Surrogate-model predictions

Task: estimate the ML-estimated r²SCAN+rVV10 result for Fd-3m HfMo2(100) on P4/mmm TaRu(110).
Answer: W_sep 5.13 J/m²

Q: What does ML-estimated r²SCAN+rVV10 give for a hexagonal LaZn5(10-10)/hexagonal MoN(10-11) junction?
A: The W_sep is 2.69 J/m².

Q: What does ML-estimated r²SCAN+rVV10 give for a hexagonal Ru2B3(10-10)/chalcopyrite MgGeAs2(110) junction (remark: this method failed a lab check: work of separation)?
A: The W_sep is 2.06 J/m².

Q: What does ML-estimated r²SCAN+rVV10 give for an orthorhombic Ir3Si4(100)/tetragonal Bi2OS2(001) junction (remark: this method failed a lab check: work of separation)?
A: The W_sep is 1.07 J/m².

Q: What does ML-estimated r²SCAN+rVV10 give for an orthorhombic Ta5B6(010)/chalcopyrite ZnSnSb2(100) junction (remark: this method failed a lab check: work of separation)?
A: The W_sep is 1.87 J/m².

Q: What does ML-estimated r²SCAN+rVV10 give for a cubic YZn(100)/rutile IrO2(110) junction?
A: The W_sep is 5.66 J/m².

Q: What does ML-estimated r²SCAN+rVV10 give for a TiO2(100) (P4_2/mnm)/wurtz-stannite Cu2CdSiS4(010) junction?
A: The W_sep is 0.28 J/m².

Q: What does ML-estimated r²SCAN+rVV10 give for an orthorhombic Ca3AsN(100)/cubic RbCl(110) junction?
A: The W_sep is 0.57 J/m².

Q: What does ML-estimated r²SCAN+rVV10 give for a β′-NbRu(101)/fcc Ag(100) junction?
A: The W_sep is 2.82 J/m².

Task: estimate the ML-estimated r²SCAN+rVV10 result for an orthorhombic Co2Si(100)/β-ZrMo2O8(20-1) junction (remark: this method failed a lab check: work of separation).
Answer: W_sep 1.87 J/m²

Task: estimate the ML-estimated r²SCAN+rVV10 result for an orthorhombic FeB(001)/perovskite NdScO3(001) junction (remark: this method failed a lab check: work of separation).
Answer: W_sep 1.69 J/m²

Task: estimate the ML-estimated r²SCAN+rVV10 result for a hexagonal Co(10-10)/rhombohedral Ni3Se2(10-11) junction.
Answer: W_sep 2.32 J/m²

Task: estimate the ML-estimated r²SCAN+rVV10 result for a hexagonal Tb(10-11)/cubic ZrN(100) junction.
Answer: W_sep 2.18 J/m²

Task: estimate the ML-estimated r²SCAN+rVV10 result for a hexagonal Ti2AlC(0001)/rhombohedral RbHoSe2(0001) junction (remark: this method failed a lab check: work of separation).
Answer: W_sep 0.36 J/m²

Task: estimate the ML-estimated r²SCAN+rVV10 result for a bcc Ta(110)/rhombohedral InF3(01-12) junction (remark: this method failed a lab check: work of separation).
Answer: W_sep 2.47 J/m²

Q: What does ML-estimated r²SCAN+rVV10 give for a rhombohedral Ni3S2(10-11)/cubic ZnSe(110) junction (remark: this method failed a lab check: work of separation)?
A: The W_sep is 0.45 J/m².

Task: estimate the ML-estimated r²SCAN+rVV10 result for P6422 TaSi2(10-10) on Fd-3m LaRh2(110).
Answer: W_sep 4.37 J/m²

Task: estimate the ML-estimated r²SCAN+rVV10 result for P63/mmc Ti3SiC2(0001) on C2/m Ni3Sn4(20-1).
Answer: W_sep 3.63 J/m²

Q: What does ML-estimated r²SCAN+rVV10 give for a tetragonal LaOF(101)/α-GaGeTe(0001) junction?
A: The W_sep is 0.38 J/m².

Task: estimate the ML-estimated r²SCAN+rVV10 result for a rhombohedral RbLuSe2(10-14)/cubic Li3Sb(111) junction.
Answer: W_sep 0.59 J/m²

Q: What does ML-estimated r²SCAN+rVV10 give for a marcasite-type NiSb2(010)/tetragonal Cu2ZnGeS4(001) junction (remark: this method failed a lab check: work of separation)?
A: The W_sep is 0.64 J/m².

Q: What does ML-estimated r²SCAN+rVV10 give for an orthorhombic Ni2Ge(001)/cubic YPt3(111) junction?
A: The W_sep is 3.47 J/m².

Q: What does ML-estimated r²SCAN+rVV10 give for an orthorhombic Ag2BaSnS4(010)/cubic Na2S(111) junction?
A: The W_sep is 0.25 J/m².

Task: estimate the ML-estimated r²SCAN+rVV10 result for a cubic V3Ge(100)/cubic BaS(100) junction (remark: this method failed a lab check: work of separation).
Answer: W_sep 1.75 J/m²